# Values estimated by a neural network for known or invented materials (not calculations)

ML-HSE06 run on LiNdTiO4 (space group P4/nmm, no. 129), (1 1 2)-oriented surface, from the bulk band edges (remark: 4f levels left out) finished: ionization energy = 6.90 eV
ML-r²SCAN run on Ga4SbAsP2 (space group Pc), (010) surface, from the bulk band edges finished: ionization energy = 5.00 eV
ML-r²SCAN+rVV10 run on ZnAl2Se2S2 (space group C2, no. 5), (1 3 -1)-oriented surface, from the bulk band edges finished: ionization energy = 6.88 eV
ML-r²SCAN run on BaCs6F12 (space group R-3m, no. 166), (10-11)-oriented surface, from the bulk band edges finished: ionization energy = 6.34 eV
ML-r²SCAN run on Y3MgNb3Cr3O22 (space group Pc, no. 7), (0 3 2)-oriented surface, from the bulk band edges finished: ionization energy = 7.96 eV
ML-r²SCAN+rVV10 run on C7H10O5 (space group P21, no. 4), (0 1 0)-oriented surface, from the bulk band edges finished: ionization energy = 6.38 eV
ML-HSE06 run on MgNb2O6 (space group P42/mnm, no. 136), (1 1 0)-oriented surface, from the bulk band edges finished: ionization energy = 8.32 eV
ML-r²SCAN+U run on CsNiCrF6 (space group Imma), (001) surface, from the bulk band edges finished: ionization energy = 6.00 eV
ML-r²SCAN run on CaAgSeF (space group P4/nmm, no. 129), (0 0 1)-oriented surface, from the bulk band edges finished: ionization energy = 5.37 eV
ML-r²SCAN run on YN (space group Fm-3m), (311) surface, from the bulk band edges finished: ionization energy = 3.01 eV
ML-r²SCAN+U run on rutile CuF2 (space group P42/mnm, no. 136), (1 0 0)-oriented surface, from the bulk band edges finished: ionization energy = 7.97 eV
ML-HSE06 run on LiB13O2 (space group Imma, no. 74), (0 1 0)-oriented surface, from the bulk band edges finished: ionization energy = 5.80 eV
ML-r²SCAN+U run on Mg2CoV2O8 (space group Cmce), (010) surface, from the bulk band edges finished: ionization energy = 7.93 eV
ML-r²SCAN+U run on La5Y2U3Mn3O22 (space group Pnma, no. 62), (0 2 1)-oriented surface, from the bulk band edges finished: ionization energy = 4.38 eV
ML-r²SCAN+rVV10 run on CaF2 (space group P42/mnm), (310) surface, from the bulk band edges finished: ionization energy = 8.92 eV
ML-r²SCAN+rVV10 run on ordered MgSe0.0625S0.9375 (space group I-43m, no. 217), (1 1 0)-oriented surface, from the bulk band edges finished: ionization energy = 6.72 eV
ML-r²SCAN run on SrAlTaO5 (space group C2/c, no. 15), (1 1 1)-oriented surface, from the bulk band edges finished: ionization energy = 6.55 eV
ML-r²SCAN run on Rb2Zn4MoH8N8 (space group P-1, no. 2), (1 1 0)-oriented surface, from the bulk band edges finished: ionization energy = 3.88 eV
ML-r²SCAN run on BaAs4 (space group C2/c), (110) surface, from the bulk band edges finished: ionization energy = 3.55 eV
ML-HSE06 run on C7H8BrCuNO (space group P-1, no. 2), (1 0 0)-oriented surface, from the bulk band edges finished: ionization energy = 5.50 eV
ML-HSE06 run on ordered Cd0.5Zn0.5GeP2 (space group I-4, no. 82), (1 0 0)-oriented surface, from the bulk band edges finished: ionization energy = 5.54 eV
ML-HSE06 run on CaMgBe4P4 (space group P-3m1, no. 164), (02-21)-oriented surface, from the bulk band edges finished: ionization energy = 4.32 eV
ML-r²SCAN run on spinel CdRh2O4, (3 1 0)-oriented surface, from the bulk band edges finished: ionization energy = 4.87 eV
ML-HSE06 run on ScBe8Al3ZnN10 (space group P63/mcm, no. 193), (11-22)-oriented surface, from the bulk band edges finished: ionization energy = 5.46 eV
ML-r²SCAN run on Y2WO6 (space group P321, no. 150), (10-10)-oriented surface, from the bulk band edges finished: ionization energy = 7.73 eV
ML-HSE06 run on RbICl2 (space group R-3m, no. 166), (20-25)-oriented surface, from the bulk band edges finished: ionization energy = 6.74 eV
ML-HSE06 run on Ge3N4 (space group P63/m, no. 176), (11-20)-oriented surface, from the bulk band edges finished: ionization energy = 6.92 eV
ML-r²SCAN run on KMnMoO4F (space group C2/c, no. 15), (0 2 1)-oriented surface, from the bulk band edges finished: ionization energy = 4.79 eV
ML-r²SCAN+U run on Zn2GeO4 (space group Pnma, no. 62), (0 1 0)-oriented surface, from the bulk band edges finished: ionization energy = 7.86 eV
ML-HSE06 run on La4CuO7 (space group C2/m, no. 12), (0 1 0)-oriented surface, from the bulk band edges finished: ionization energy = 4.74 eV
ML-HSE06 run on Pd(VO3)2 (space group C2, no. 5), (1 1 0)-oriented surface, from the bulk band edges finished: ionization energy = 8.07 eV
ML-r²SCAN run on Y2MoSiO8 (space group I-4), (101) surface, from the bulk band edges finished: ionization energy = 6.12 eV